Learned estimates of DFT results for materials that may not exist (not first-principles results).

When Fm-3m Mg2Si(110) on R-3c Fe2O3(0001) is calculated with ML-r2SCAN+rVV10 with HSE06 band edges, the valence offset (film less substrate) is 2.62 eV.
When a NaI (110)/GdScO<sub>3</sub> (110) junction is calculated with ML-r2SCAN+rVV10 (remark: this method failed a lab check), the work of separation is 0.81 J/m².
We ran ML-r2SCAN on a Zr<sub>3</sub>Ir electrode on HfSiO<sub>4</sub> (remark: a learned potential made the glass; this method failed a lab check) and found that its effective work function is 3.89 eV.
We ran ML-r2SCAN+rVV10 on Ga1 Lu1 S3 [R-3] and found that its hole mass is 0.95 m_e.
We ran ML-r2SCAN on amorphous Mg50Te36Ga14 oxide (remark: a learned potential made the glass) and found that its estimated gap with tail states is 2.95 eV.
We ran ML-HSE06 + spin-orbit coupling on the InAs/Al<sub>0.5</sub>In<sub>0.5</sub>As interface (substrate: GaSb(001)) (remark: this method failed a lab check) and found that its hole barrier from the first layer into the second is 0.10 eV.
We ran ML-HSE06 on the (100) face of Ag1 Ga1 O3 S1 Sr2 [P4/nmm] (from the bulk band edges) and found that its ionization energy is 4.52 eV.
We ran ML-r2SCAN+U on F6 Mn1 Ni1 Zn1 [P312] and found that its formation energy is -2.61 eV/atom.
We ran ML-r2SCAN on Re7 Rh6 Se1 [C2/m] and found that its shear modulus is 143 GPa.
When the Si (111)/NbCr<sub>2</sub> interface, with interfacial Al is calculated with ML-r2SCAN, the interface energy is 0.33 J/m².
When Sn on Ge's site in Ag2BeGeSe4 [I-4] is calculated with ML-r2SCAN with HSE06 band edges (remark: further charges may be stable), the transition level above valence band (+1/0) is 0.01 eV.
We ran ML-HSE06 on the (110) face of BaBeF<sub>4</sub> (barium fluoroberyllate) [Cmc2<sub>1</sub>] (from the bulk band edges) and found that its ionization energy is 9.33 eV.